compound; method; remark; ΔE_form [eV/atom]
a-Si-Y-Sr-O (cation ratio Si:Y:Sr = 79:17:4); ML-r2SCAN; a learned potential made the glass; -3.1
a-Si₂₇.₁Al₉O₅₆.₂N₇.₇; ML-r2SCAN; a learned potential made the glass; -2.7
amorphous Si86Ta9Sc5 oxynitride with 22% N; ML-r2SCAN; a learned potential made the glass; -2.5
amorphous Si60Al23Mg17 oxide; ML-r2SCAN; a learned potential made the glass; -3.0
a-Si₁₈.₈Sc₁₂.₇La₉.₄O₃₆.₁N₂₃.₁; ML-r2SCAN; a learned potential made the glass; -2.6
amorphous magnesium germanium aluminum oxide (Mg₀.₄₅Ge₀.₂₉Al₀.₂₆O₁.₄₂); ML-r2SCAN; a learned potential made the glass; -2.7
a-Se-Ge-Te (14 at.% Ge and 6 at.% Te, balance Se); ML-r2SCAN+D3; a learned potential made the glass; 0.0
a-Se-Te-Sb-Ga (19 at.% Te, 9 at.% Sb and 5 at.% Ga, balance Se); ML-r2SCAN+D3; a learned potential made the glass; 0.0